| crystal | space group | method | single-crystal elastic constant C66 [GPa] |
|---|---|---|---|
| C6ZnIn | P4/mmm | ML-r²SCAN | 91.2 |